tetragonal KPrMo$_2$O$_8$ (P4/nnc, tetragonal); ML-DFT (r2SCAN) (remark: without LO-TO splitting); top optical phonon 948 cm-1
Ti6Ge3Te4S9 (R3m), neutral Ge vacancy, Ge-rich; ML-DFT (r2SCAN); defect formation energy 0.18 eV
KMnCrF6 (P-31c); ML-r2SCAN+U+rVV10; hole mass 34 m_e
orthorhombic NaTbCd$_4$Hg$_2$S$_8$ (Imm2, orthorhombic); ML-r2SCAN+rVV10; mean lattice thermal conductivity with one isotope of each element at 300 K by the Boltzmann equation in r2SCAN 1.15 W/(m K)
cubic CaMg$_{15}$Ge$_8$ (F-43m, cubic); ML-hybrid DFT (HSE06); predicted band gap 0.57 eV
Na4Hf3Ti9Te16 (Pm), (102) surface; ML-DFT (r2SCAN); surface energy 0.48 J/m2
cubic strontium tin oxide (SrSnO$_3$) (Pm-3m, cubic), diffusion of interstitial Sr, ion charge: 2, path: the easiest; ML-r2SCAN on a learned potential's paths; migration barrier 1.05 eV
monoclinic BeIr$_5$ (P2/m, monoclinic); ML-DFT (PBEsol); phonon-limited resistivity at 300 K 11.5 μΩ cm
tetragonal YHfAl$_4$ (P4/mmm, tetragonal); ML-DFT (r2SCAN); plasma frequency 4.12 eV
C22H36N2O8S2 (P-1); ML-r2SCAN+rVV10; hole mass 12.0 m_e
trigonal Pt$_7$InSi$_2$ (P3, trigonal); ML-DFT (r2SCAN); bulk modulus 211 GPa
monoclinic InSc$_2$Se$_3$ (C2/m, monoclinic), (10-1) surface plane; ML-RPBE; adsorption energy of N by RPBE 0.59 eV
monoclinic ordered Ti$_{0.75}$Zr$_{0.25}$O$_2$ (C2/m, monoclinic); ML-hybrid DFT (HSE06); predicted band gap 3.57 eV
TaWB2 (P21/m); ML-DFT (r2SCAN); phonon-limited resistivity at 300 K 13.4 μΩ cm
tetragonal Ti$_2$WNi (P4/mmm, tetragonal); ML-DFT (r2SCAN); shear modulus 55 GPa
tetragonal Ru$_4$BeSi$_3$ (I4/mmm, tetragonal), (100) surface plane; ML-RPBE; adsorption energy of CO by RPBE -1.73 eV